Estimates from a network trained on simulations for real and hypothetical materials (not simulated directly)

According to ML-r2SCAN+rVV10, triclinic Ca2V2O7(100) with a L10 NbIr(110) overlayer (remark: this method failed a lab check) has a separation work of 1.99 J m-2.
According to ML-r2SCAN with hybrid band edges, the interface between a-GaO1.09N0.27 and single-layer WS2 (remark: a learned potential made the glass; this method failed a lab check) has a barrier height for electrons going from WS2 to Ga1O1.09N0.27 of -0.26 eV.
According to ML-r2SCAN, the Li3 O1 (22-43) surface (#166) has a surface energy γ of 0.47 J m-2.
According to ML-r2SCAN+U, MnHf4(AsO4)6 (R-3) (at 300 K) has a lattice thermal conductivity κ_pure of isotopically pure material of 1.27 W/m·K.